{"compound": "BaGa2Te2Se2", "space_group": "Cccm", "system": "temperature: 300", "method": "ML-r²SCAN", "κL (avg., isotopically pure, 300 K, r2SCAN-BTE) [W/m-K]": 1.5}
{"compound": "Cd2Zn2SSe3", "space_group": "C2", "system": "at 300 K", "method": "ML-r²SCAN+rVV10", "isotopically pure lattice thermal conductivity [W/m-K]": 6}